ML estimates for materials that may not exist (not first-principles results).

Formula	Space group	Case	Functional	Remark	Result
monoclinic CaLa₂O₆Pt	P2₁/c	-	ML-r2SCAN+rVV10	-	m_e* 2.0 m0
Sr8Nb6Cu2Ag3P3Ir	Pm	-	ML-r2SCAN+rVV10	-	shear modulus 27 GPa
Ca3In	C2/m	(511) surface	ML-RPBE	-	H adsorption energy (RPBE) -0.8 eV
tetragonal Ba₈Mo₈O₄₈Sr₈Y₇Zr	I4/mmm	-	ML-r2SCAN+U	-	shear modulus 78 GPa
CsCl-type NdZn(110) deposited on TiSi₂(001) [Cmcm]	-	-	ML-r2SCAN+rVV10	this method failed a lab check	work of separation 2.5 J/m2
rhombohedral Co₄CrFe₄Te₁₀(01-12)	R3m	-	ML-DFT (r2SCAN)	-	surface energy per unit area 0.4 J/m2
TlCa2O5	Pbam	-	ML-r2SCAN+U and HSE06	-	static dielectric constant κ 12
NbSn2 on Si(111)	-	-	ML-r2SCAN with HSE06 band edges	this method failed a lab check	n-type SBH 0.5 eV
tetragonal Fe₄GaMn₁₅Nd₇	I4mm	-	ML-DFT (r2SCAN)	-	plasma energy ħω_p 1.3 eV
monoclinic AgCuPd₅Te₁₂(001)	C2/m	-	ML-RPBE	-	O adsorption energy (RPBE) 1.7 eV
RbDyCl4	P-1	-	ML-r2SCAN+rVV10	-	compression modulus 20 GPa
orthorhombic SnTe₄Zr	Cmc2₁	-	ML-r2SCAN, over all directions	-	m_e* 0.5 m0
a-SiO₂/(Ge,Ra)O_x/a-HfO₂ (Ge:Ra = 50:50 in the interlayer)	-	-	ML-DFT (r2SCAN)	a learned potential made the glass; this method failed a lab check; the HfO2 is largely crystalline	ΔV_th -0.78 V
orthorhombic HgO₆Ta₂(201)	Pnma	from the bulk band edges	ML-hybrid DFT (HSE06)	-	ionisation energy 8.1 eV
amorphous Ge34Si18Te37Se11	-	-	ML-r2SCAN+D3	a learned potential made the glass	estimated band gap excluding tail states 1.2 eV
tetragonal AlInAs₂(112) [zincblende (110)] grown on palmierite-type Ba₃P₂O₈(01-15)	-	-	ML-r2SCAN+rVV10 with HSE06 band edges	-	valence band offset ΔE_v (positive if lower in Ba₃P₂O₈) 3.7 eV